Surrogate-model predictions

- 4H-silicon carbide, pair made of a carbon-on-silicon antisite defect and sodium at the silicon position: surrogate DFT-HSE06 (remark: shallow levels aren't counted) transition level above valence band (+1/0) 0.35 eV
- monoclinic hafnium oxide, pair made of indium at the hafnium position and an oxygen interstitial: ML-predicted DFT-HSE06 (remark: shallow levels aren't counted) transition level above valence band (+1/0) 1.25 eV
- theta-alumina, pair made of gallium at the aluminum position and an interstitial lithium atom: surrogate DFT-HSE06 (remark: shallow levels aren't counted) transition level below conduction band (+1/-1) 0.64 eV